| Compound | Symmetry | Theory | Root-mean-square Fermi velocity [×10⁵ m/s] |
|---|---|---|---|
| La2Ni5P2 | P4/mmm | ML-r2SCAN | 3.35 |
| CaBa2Pt3 | P6/mmm | ML-r2SCAN | 5.51 |
| Ba3O8Ga | R3m | ML-r2SCAN | 0.86 |
| Ag3SnTe3 | R-3 | ML-r2SCAN | 3.98 |